## Hf1 La2 O5(100) surface [Pnma]
ML-r²SCAN+rVV10 results
ionization potential: 5.40 eV

## F1 La1 S1(01-12) surface [R-3m]
ML-r2SCAN results
ionization potential: 5.79 eV

## GaAlSi2As2 [P3m1], (11-20) surface
ML-r²SCAN+rVV10 results
ionization potential: 5.19 eV

## ordered Zr0.75Ti0.25O2(211) surface [P21/c]
ML-r²SCAN+rVV10 results
ionization potential: 7.05 eV

## CeV3Si2O8 [Cmcm], (201) surface
ML-r²SCAN+U results
ionization potential: 3.82 eV

## Ca4 H5 N1(0001) surface [P-3m1]
ML-r²SCAN+rVV10 results
ionization potential: 4.17 eV

## ordered Hf2.5Ti1.5P2O13(001) surface [P1]
ML-r²SCAN+rVV10 results
ionization potential: 7.71 eV

## Ga14 Ge1 O39 Sn15(10-1) surface [P-1]
ML-r²SCAN+rVV10 results
ionization potential: 5.33 eV